Surrogate-model predictions

Al(110) (Fm-3m) with a TaN(10-10) (P-6m2) overlayer | estimated r²SCAN+rVV10 | work of interfacial separation 2.15 J/m²
Ti8C5(01-12) (R-3m) with a Ni(111) (Fm-3m) overlayer | estimated r²SCAN+rVV10 | work of interfacial separation 3.87 J/m²
TaO2(110) (P42/mnm) with a Gd2BiO2(001) (I4/mmm) overlayer | estimated r²SCAN+rVV10 | work of interfacial separation 2.53 J/m²
ZnSe(111)A (F-43m) with a PtSi(101) (Pnma) overlayer | estimated r²SCAN+rVV10 (remark: this method failed a lab check: work of separation) | work of interfacial separation 0.96 J/m²
I-42d CuInSe2(103) on F-43m BeTe(110) | estimated r²SCAN+rVV10 | work of interfacial separation 0.45 J/m²
TiB(001) (Pnma) with a Pt(110) (Fm-3m) overlayer | estimated r²SCAN+rVV10 | work of interfacial separation 5.65 J/m²
SrZrO3(110) (Pm-3m) with a Ba3MgNb2O9(10-12) (P-3m1) overlayer | estimated r²SCAN+rVV10 | work of interfacial separation 2.73 J/m²
Th2N2Te(101) (I4/mmm) with an Ir3Si4(100) (Pnma) overlayer | estimated r²SCAN+rVV10 (remark: this method failed a lab check: work of separation) | work of interfacial separation 1.68 J/m²
ZrTe3(001) (P21/m) with a PtSi(101) (Pnma) overlayer | estimated r²SCAN+rVV10 | work of interfacial separation 0.92 J/m²
ZrO2(111) (Fm-3m) with a CaZn2As2(0001) (P-3m1) overlayer | estimated r²SCAN+rVV10 | work of interfacial separation 0.59 J/m²
BaMg2Bi2(0001) (P-3m1) with a SmRh(111) (Pm-3m) overlayer | estimated r²SCAN+rVV10 (remark: this method failed a lab check: work of separation) | work of interfacial separation 2.04 J/m²
PbSe(111) (Fm-3m) with a NdZn(100) (Pm-3m) overlayer | estimated r²SCAN+rVV10 (remark: this method failed a lab check: work of separation) | work of interfacial separation 1.95 J/m²
La(001) on B-ended AlB2(0001) (aluminium diboride structure) | estimated r²SCAN+rVV10 (remark: this method has passed no lab check, and failed one on pairs that react) | work of separation (WoS) 3.55 J/m²
Au(100) (Fm-3m) with an AuZn(110) (Pm-3m) overlayer | estimated r²SCAN+rVV10 | work of interfacial separation 2.44 J/m²
R3c BiAlO3(11-20) on Immm Na2PtO2(001) | estimated r²SCAN+rVV10 | work of interfacial separation 1.19 J/m²
Sr2TiO4(110) (I4/mmm) with a TiSi2(001) (Cmcm) overlayer | estimated r²SCAN+rVV10 (remark: this method failed a lab check: work of separation) | work of interfacial separation 1.34 J/m²